ML-r2SCAN+rVV10 gives BL V₂AgF₁₂ (remark: this method failed a lab check) a work of adhesion (Wad) of 0.259 J/m^2.
ML-r2SCAN and r2SCAN+rVV10 predicts that BaGa₂Ag₂TeRh₈S₁₈ (P1̄) has a static εr of 20.2.
ML-r2SCAN with HSE06 band edges gives nitrogen at the arsenic position (N_As) in BeZnSi₂As₄ (I4̄2m) (remark: further charges may be stable) a transition level ε(0/−) measured from the VBM of 0.98 eV.
ML-r2SCAN gives MnZn₈ (I4/mmm) an estimated Eg of 0.00 eV.